# Properties predicted by machine learning for real and hypothetical materials

compound	space group	case	theory	remark	result
B$_3$Mo$_2$Ru$_3$	P3m1, #156	-	ML-r2SCAN	-	orientation-averaged linear expansion coefficient α(300 K) 6 10⁻⁶/K
TiPtGe(110) (F$\bar{4}$3m) on ZnS(110) (F$\bar{4}$3m)	-	-	ML-r²SCAN+rVV10	this method failed a lab check	work of separation 1.7 J/m^2
V$_8$N(100) (P4$_2$/mnm) on ScTaO$_4$(010) (P2/c)	-	-	ML-r²SCAN+rVV10	this method failed a lab check	work of separation 2.4 J/m^2
Ca$_2$Al$_2$O$_5$(010) (Ima2)/GeTe(110) (Fm$\bar{3}$m) interface	-	-	ML-r²SCAN+rVV10 with HSE06 band edges	-	barrier height for holes going from Ca$_2$Al$_2$O$_5$ to GeTe -3.4 eV
Na$_6$Si$_2$Te$_7$	C2/c, #15	-	ML-r2SCAN	-	K$_0$ 17 GPa
ZnTiV(PO4)3	Cc	-	ML-HSE06	-	predicted E$_{gap}$ 2.6 eV
Ca$_7$Mg$_2$N$_6$	C2/m, #12	-	ML-r2SCAN	-	orientation-averaged linear expansion coefficient α(300 K) 12 10⁻⁶/K
ScTiCuCo$_3$GaAl	P4mm, #99	(101) surface	ML-r2SCAN	-	surface formation energy 2.1 J/m^2